Crystal & Symmetry & Theory & Static permittivity \\
\hline
trigonal potassium tellurite & P$\bar{3}$, No. 147 & ML-r2SCANh & 6.7 \\
Na4GdIn3O8 & P-1 & ML-DFT (r2SCAN) & 13.6 \\
orthorhombic KMgGaF$_6$ & Ibca, No. 73 & ML-DFT (r2SCAN) & 6.30 \\
monoclinic TeS$_5$ & C2, No. 5 & ML-r2SCAN and r2SCAN+rVV10 & 8.3 \\
Ba2Zr3O8 & P21/c & ML-DFT (r2SCAN) & 19.1 \\
monoclinic Sn(BrO$_3$)$_2$ & P2$_1$/c, No. 14 & ML-DFT (r2SCAN) & 8.0 \\
tetragonal LaSmCr$_2$O$_8$ & I$\bar{4}$m2, No. 119 & ML-r2SCAN+U, with HSE06's ε∞ & 13.4 \\
tetragonal Mg$_2$TeO$_5$ & I4mm, No. 107 & ML-DFT (r2SCAN) & 8.3 \\
RbSr5Mg3F17 & P-3m1 & ML-r2SCAN0 & 8.4 \\
tetragonal MnInAlSe$_4$ & I$\bar{4}$, No. 82 & ML-r2SCANh & 8.5 \\
orthorhombic sodium bismuth fluoride & Pna2$_1$, No. 33 & ML-r2SCAN+U and HSE06 & 15.0 \\
CaAuGaO4 & I41/a & ML-DFT (r2SCAN) & 10.7 \\
hexagonal potassium hexafluorogermanate & P6$_3$mc, No. 186 & ML-r2SCAN and r2SCAN+rVV10 & 5.61 \\
triclinic Ca$_2$LiPdF$_8$ & P$\bar{1}$, No. 2 & ML-r2SCAN and HSE06 & 6.9 \\
tetragonal Ga$_2$GeTe & I$\bar{4}$2d, No. 122 & ML-r2SCAN and r2SCAN+rVV10 & 16.4 \\
monoclinic LaAsS$_3$ & P2$_1$/m, No. 11 & ML-DFT (r2SCAN) & 25.7 \\
C11H8FN3O & Pc & ML-r2SCAN and r2SCAN+rVV10 & 3.87 \\
monoclinic SrCaZnWO$_6$ & Pc, No. 7 & ML-r2SCAN+U and HSE06 & 25.1 \\
tetragonal Nb$_3$AlIn$_2$O$_{11}$ & I$\bar{4}$2m, No. 121 & ML-hybrid DFT (HSE06) & 61.0 \\
monoclinic Sr$_2$OF$_3$ & Pm, No. 6 & ML-PBEsol+U & 8.4 \\
Nd3MnAlS7 & P63 & ML-r2SCAN and HSE06 & 16.2 \\
PrBi2O4Br & P4/mmm & ML-DFT (r2SCAN) & 29.8 \\
orthorhombic MgTlBr$_3$ & Pnma, No. 62 & ML-r2SCAN and r2SCAN+rVV10 & 14.0 \\
CsPdAlF6 & Pnma & ML-r2SCAN and HSE06 & 6.8 \\